Be2GaPN4 [Pca21]
functional: ML-DFT (r2SCAN)
electron polaron mass: 0.6 mₑ